| Compound | Functional | Remark | Result |
|---|---|---|---|
| P-4m2 Ga2AsP(001) [zincblende (100)] on Fm-3m BaF2(111), fit 3 | ML-r²SCAN+rVV10 | this method failed a lab check | W_sep 0.63 J/m^2 |
| stack with a mixed oxide of titanium (75%) and polonium (25%) between amorphous SiO₂ and amorphous HfO₂ | ML-DFT (r2SCAN) | a learned potential made the glass; this method failed a lab check; the HfO2 is largely crystalline | ΔVt -0.568 V |